Surrogate-model predictions

Crystal  Theory  Remark  Work of separation [J m⁻²]
cubic CoAl(111)/cubic LaH2(111) interface  ML-r2SCAN+rVV10  -  3.48
K(110) bonded to ZrSi(210)  ML-r2SCAN+rVV10  this method has passed no lab check, and failed one on pairs that react  0.9
P42/mnm ZnF2(100) on R-3m Ba3V2O8(01-12)  ML-r2SCAN+rVV10  -  1.27
fcc Pd(100)/orthorhombic KCuO2(010) interface  ML-r2SCAN+rVV10  this method failed a lab check: work of separation  0.35